Compound & Method & Remark & Interface separation energy [J/m²] \\
\hline
trigonal MgI2(0001)/monoclinic SrGa4O7(110) interface & ML-r²SCAN+rVV10 & this method failed a lab check & 0.28 \\